Machine-learning estimates, not calculations

cubic V3Sb (110) on CsCl-type ThTe (110) | ML-r2SCAN+rVV10 | work of separation 2.97 J/m²
Ba (110)/LiAlO2 (100) (γ-LiAlO2 structure) | ML-r2SCAN+rVV10 (remark: this method failed a lab check: a work of adhesion's change between two substrates) | work of separation 0.35 J/m²
Fm-3m Cu(110) on P21/c Ba2TiO4(001) | ML-r2SCAN+rVV10 (remark: this method failed a lab check: work of separation) | work of separation 0.88 J/m²
Cmcm CrB(010) on Cmcm HfSi2(021) | ML-r2SCAN+rVV10 | work of separation 4.18 J/m²
hcp Lu (10-11) on hexagonal ZnO (10-10) | ML-r2SCAN+rVV10 (remark: this method failed a lab check: work of separation) | work of separation 3.18 J/m²
trigonal IrGe4 (10-10) on fcc Cu (100) | ML-r2SCAN+rVV10 | work of separation 2.44 J/m²
P4/nmm NaMgAs(101) on F-43m CdSe(100) | ML-r2SCAN+rVV10 | work of separation 0.87 J/m²
antifluorite Rh2P (110) on orthorhombic PtSi (100) | ML-r2SCAN+rVV10 | work of separation 2.84 J/m²
tetragonal Mo5Si3 (110) on tetragonal Li2CN2 (101) | ML-r2SCAN+rVV10 (remark: this method failed a lab check: work of separation) | work of separation 1.11 J/m²
cubic BaSnO3 (110) on orthorhombic SrZrO3 (001) | ML-r2SCAN+rVV10 | work of separation 3.26 J/m²
tetragonal V5Si3 (101) on tetragonal TiAl (110) | ML-r2SCAN+rVV10 | work of separation 3.58 J/m²
tetragonal Nb4O5 (100) on rhombohedral Ni3C (01-12) | ML-r2SCAN+rVV10 | work of separation 4 J/m²